The following values are all machine-learning estimates of the named functional's results, rather than calculations or measurements. Some random noise has been added.

Property: dopant segregation energy; system: the Cl_i defect at the interface that Si (110) forms with Ta (remark: an idealized interface); ML-predicted r²SCAN value: -3.8 eV.
For reference, the ML-predicted r²SCAN bulk-to-interface segregation energy for the Y2O3/SiGe (001) heterointerface hosting phosphorus on a host lattice site (remark: an idealized interface; a learned potential made the glass) is about -0.92 eV.
For tellurium on a host lattice site at the buried interface of Ni4B3 (relaxed from COD 1510942)-covered Si (001) (remark: an idealized interface), the energy of segregation (dopant at the optimal interface site minus dopant in the semiconductor) at the ML-predicted r²SCAN level of theory is about -1.49 eV.
Note on an extra vanadium atom between lattice sites at the interface between Ba0.8La0.2O1.1 and Si (001) (remark: an idealized interface; a learned potential made the glass): interfacial dopant segregation energy with ML-predicted r²SCAN is -0.86 eV.
For the interfacial dopant segregation energy of the Ti3Sb/Si (001) interface with a substitutional magnesium atom (remark: an idealized interface), ML-predicted r²SCAN yields about -3.3 eV.
Our ML-predicted r²SCAN estimate of the dopant segregation energy (positive if the dopant prefers the semiconductor interior to every interface site) for a single magnesium atom replacing Si at an interface site in the LaRh2/SiGe (001) stack (remark: an idealized interface) is -2.0 eV.
Checked the ML-predicted r²SCAN bulk-to-interface transfer energy (dopant energy at the best interface site minus that in the semiconductor) for substitutional aluminum on the Si site at the interface that SiGe (001) forms with TiNi2Ga (remark: an idealized interface) and got -0.5 eV.
In ML-predicted r²SCAN, the bulk-to-interface segregation energy associated with one niobium atom in an interstitial position placed at the NiSi2-on-Si (110) interface (remark: an idealized interface) is -2.32 eV.
Evaluating the segregation energy (final minus initial energy as the dopant leaves the semiconductor interior for the best interface site) for the Bi_Si substitutional defect located at the Si (001)/Hf boundary (remark: an idealized interface) with ML-predicted r²SCAN gives about -1.2 eV.
In the case of the C_Si substitutional defect where Ni5Ga3 meets Si (111) (remark: an idealized interface), the interface segregation energy (referenced to the dopant inside the semiconductor, negative if the best interface site attracts it) from ML-predicted r²SCAN is 0.1 eV.
Method: ML-predicted r²SCAN; property: interface segregation energy (lowest-energy interface site minus semiconductor bulk site); structure: an extra zirconium atom between lattice sites at the junction of Pd2Si and SiGe (110) (remark: an idealized interface); value: -2.3 eV.
Next is the Li_i defect at the boundary between Ge (111) and a film of MoAl5 (relaxed from COD 1522874) (remark: an idealized interface), where ML-predicted r²SCAN puts the energy of segregation (dopant at the optimal interface site minus dopant in the semiconductor) at -1.3 eV.
If ML-predicted r²SCAN is used for the tin-on-Si substitution sitting between the Ir film and the Si (110) surface (remark: an idealized interface), the resulting segregation energy is -0.3 eV.
ML-predicted r²SCAN predicts the segregation energy (negative when the best interface site is more stable than a site inside the semiconductor) for the selenium-on-Si substitution at the interface that Si (110) forms with YC2 (remark: an idealized interface) to be about -2.5 eV.
Turning to the Ag_i defect at the Si (111) face beneath a layer of ScPt3 (relaxed from COD 1523300) (remark: an idealized interface), the ML-predicted r²SCAN bulk-to-interface transfer energy (dopant energy at the best interface site minus that in the semiconductor) amounts to -2.2 eV.
The ML-predicted r²SCAN value of the dopant segregation energy (positive if the dopant prefers the semiconductor interior to every interface site) for an extra hydrogen atom between lattice sites in the interfacial region of ErBi (relaxed from COD 1539423)/Si (110) (remark: an idealized interface) is -2.1 eV.
In ML-predicted r²SCAN, the segregation energy (minimum dopant energy over interface sites minus its energy within the semiconductor) associated with Nb (bcc) on SiGe (110) with a single hydrogen interstitial at the interface (remark: an idealized interface) is -1.2 eV.
